According to ML-r2SCAN+rVV10 with HSE06 band edges, a film of Rb₂PtCl₆(110) [Fm3̄m] on BaSnO₃(100) [Pm3̄m] has a valence offset (film less substrate) of -1.1 eV.